Machine-learning estimates, not calculations

zinc-blende InP, nearest-neighbour pair of the Na interstitial and substitutional Cu on the In site; ML-estimated HSE06; binding energy of the neutral pair 1.67 eV
Hf0.5Zr0.5O2 in hafnia's polar orthorhombic form, with Hf and Zr in alternate (001) planes, nearest-neighbour configuration of substitutional Y on the Hf site and one Se atom in place of a host O atom; estimated HSE06; defect-pair binding energy for Se_O(+6) + Y_Hf(+1) → Se_O–Y_Hf(+7) 1.39 eV
rutile GeO2, Cu_Ge-Nb_Ge pair; ML-estimated HSE06; binding energy of the pair in charge state -1 1.36 eV
crystalline InGaZnO4, with Ga and Zn ordered in rows, Ag_In-B_Zn complex; ML-HSE06; binding energy at E_F = the conduction band's bottom 0.85 eV
rock-salt MgO, nearest-neighbor pair of Te substituting for O and a N atom occupying an O site; estimated HSE06; binding energy in the neutral charge state 0.65 eV
m-HfO2, Ti on Hf's site next to W on Hf's site; ML-predicted HSE06; energy lowering upon pairing, Ti_Hf(-1) + W_Hf(0) → Ti_Hf–W_Hf(-1) 0.04 eV
alpha-GaN, nearest-neighbor pair of interstitial Be and a Mo atom occupying a Ga site; ML-predicted HSE06; binding energy when E_F lies at the conduction band's bottom 1.09 eV
4H-SiC (space group P63mc), substitutional F on the C sublattice next to an extra, interstitial Li atom; ML-HSE06; defect-pair binding energy for F_C(-1) + Li_i(+1) → F_C–Li_i(0) 2.2 eV
α-Al2O3, Hf substituting for Al paired with a single S atom replacing O at nearest-neighbour distance; estimated HSE06; binding energy (positive if they attract) (Hf_Al(0) + S_O(0) → Hf_Al–S_O(0)) 0.36 eV
silicon, single Cu interstitial as a nearest neighbour of the P-on-Si substitution; ML-predicted HSE06; binding energy (positive if they attract) (between neutral defects) 0.45 eV
α-quartz SiO2 (space group P3221), F_O-Y_Si pair; ML-HSE06; neutral-state association energy 6.33 eV
2H-MoS2, substitutional Mn on the Mo site directly beside Mg at a site normally held by Mo; surrogate HSE06; binding energy (positive if they attract) (between neutral defects) 0.85 eV
wurtzite AlN, Sn on the Al sublattice and a single Sb atom replacing Al on neighbouring sites; ML-predicted HSE06; binding energy of the complex formed via Sb_Al(+2) + Sn_Al(+1) → Sb_Al–Sn_Al(+3) -1.09 eV
orthorhombic Si2N2O, complex of a single N atom replacing O and substitutional Zn on the Si site at nearest-neighbour separation; estimated HSE06; binding energy, neutral complex from neutral partners 1.53 eV
bixbyite In2O3, Ga at an In site next to I replacing an O atom; ML-HSE06; binding energy (positive if they attract) (Ga_In(+1) + I_O(+3) + h⁺ → Ga_In–I_O(+5)) 0.63 eV
tetragonal SrTiO3, V_O-Ni_i pair; surrogate HSE06; pair binding energy for a Fermi level at the conduction band's bottom 0.31 eV